Machine-learning estimates, not calculations

Compound & Method & Remark & W_sep [J m⁻²] \\
\hline
CaO(100)/cubic LaAlO3(100) interface & estimated r2SCAN+rVV10 & - & 1.21 \\
Pbcn Rh2O3(001) on F-43m InP(110) & estimated r2SCAN+rVV10 & - & 1.99 \\
TbAs(100)/InTe(110) interface & estimated r2SCAN+rVV10 & - & 0.62 \\
NaInS2(10-14)/RbBr(100) interface & estimated r2SCAN+rVV10 & - & 0.28 \\
Fm-3m Co2MnSi(110) on P6/mmm ThNi2(10-10) & estimated r2SCAN+rVV10 & - & 4.23 \\
BeAl2O4(101)/rhombohedral LaAlO3(01-12) interface & estimated r2SCAN+rVV10 & - & 2.15 \\
MnPd(001)/TiN(100) interface & estimated r2SCAN+rVV10 & - & 2.35 \\
Hf(0001)/β-W(110) interface & estimated r2SCAN+rVV10 & - & 4.91 \\
Im-3m Ra(100) on Fm-3m Rh(110) & estimated r2SCAN+rVV10 & - & 2.53 \\
MnIr(110)/CaO(100) interface & estimated r2SCAN+rVV10 & this method failed a lab check: work of separation & 1.32 \\
LaGaO3(120) covered by Ru(0001) & estimated r2SCAN+rVV10 & this method failed a lab check: a work of adhesion's change between two substrates & 1.71 \\
Pca21 ZrO2(110) on Cmcm NaAlF4(010) & estimated r2SCAN+rVV10 & - & 1.3 \\
Cu3Sn(100)/TaSb2(20-1) interface & estimated r2SCAN+rVV10 & - & 1.54 \\
Fd-3m Fe3O4(110) on Pnnm NiSb2(110) & estimated r2SCAN+rVV10 & - & 1.42 \\
monoclinic HfZrO4(001) [ferroelectric hafnia (100)]/SnTe(100) interface & estimated r2SCAN+rVV10 & - & 0.45 \\
P63/mmc AgCoO2(0001) on P42/mnm MnF2(101) & estimated r2SCAN+rVV10 & - & 0.77 \\
I41/amd Mo2N(001) on P42/mmc PtS(101) & estimated r2SCAN+rVV10 & this method failed a lab check: work of separation & 2.55 \\
SrTiO3(100)/CoAl2O4(100) interface & estimated r2SCAN+rVV10 & - & 2.35 \\
P-3m1 Ta2C(0001) on P63mc CdS(10-10) & estimated r2SCAN+rVV10 & this method failed a lab check: work of separation & 2.26 \\
V2GaC(10-10)/PdTe(10-10) interface & estimated r2SCAN+rVV10 & - & 1.23 \\
P42/mnm SnO2(100) on P2/c Lu2WO6(001) & estimated r2SCAN+rVV10 & - & 1.33 \\
Fm-3m Ag(111) on I4/mcm Pt3Ge(101) & estimated r2SCAN+rVV10 & - & 2.6 \\
LaRu2(111)/La10Si8O3(10-10) interface & estimated r2SCAN+rVV10 & - & 2.31 \\
ThIr5(10-10)/Sr2ZnN2(001) interface & estimated r2SCAN+rVV10 & this method failed a lab check: work of separation & 1.79 \\
Pmmn Cu3Al(001) on P63/mmc Ti2AlN(0001) & estimated r2SCAN+rVV10 & - & 4.28 \\
KNO3(11-20)/MgO2H2(0001) interface & estimated r2SCAN+rVV10 & - & 0.3 \\
AuSn(0001)/PrHg(110) interface & estimated r2SCAN+rVV10 & - & 2.2 \\
Ta2GaC(0001)/CaAg(010) interface & estimated r2SCAN+rVV10 & - & 2.24 \\
Ta5N6(0001)/PtSn2(110) interface & estimated r2SCAN+rVV10 & - & 2.33 \\
TiAl(001)/NaYS2(0001) interface & estimated r2SCAN+rVV10 & this method failed a lab check: work of separation & 0.28 \\
LiI(110)/SrCl2(110) interface & estimated r2SCAN+rVV10 & - & 0.35 \\
RhSi(110)/KZnF3(110) interface & estimated r2SCAN+rVV10 & this method failed a lab check: work of separation & 0.57 \\